BaSnV2O7(010) surface [Pc]
functional: ML-DFT (r2SCAN)
adsorption energy of H2O calculated with the r²SCAN functional: -0.9 eV